These calculated values have been blurred a little, so none is exact.

Q: What is the approximate r²SCAN most negative segregation energy for Ag with Ga in solid solution (900 K)? A: about -0.59 eV.
Within the approximate HSE06 approximation, the metastable (2−/−) double acceptor level below the conduction band for a complex of Sc replacing Hf and C replacing O in monoclinic HfZrO4 (Pc, ordered mixed crystal) takes the value about 1.6 eV.
Turning to Ta on Hf's site next to a vacancy of O in HfZrO4 (Pc, an ordered alloy), the approximate r²SCAN (3−/2−) triple acceptor level above the valence band amounts to 4.34 eV.
Note on Ga on Si's site next to Ga on Si's site in α-quartz SiO2 (P3221) (remark: the host may rearrange around Ga_Si–Ga_Si(+1)): donor ionization energy (0/+) with approximate HSE06 is about 7.33 eV.
Within the approximate HSE06 approximation, the highest transition-state energy among solute hops for O-vacancy-assisted migration of O-site C in polar orthorhombic HfO2 (doubly negative) takes the value 2.76 eV.
The entry for Mo with I in solid solution (600 K) records the approximate r²SCAN most negative segregation energy as -2.10 eV.
Q: What is the approximate r²SCAN relative energy when substituting for Si in the first Si0.5Ge0.5 atomic layer (main interface site = 0) for In_Ge or In_Si at the Si0.5Ge0.5/Si(111) interface (areal density 1.95 × 10¹⁴ cm⁻²) (remark: the alloy is an ordered stand-in)? A: 0.1 eV.
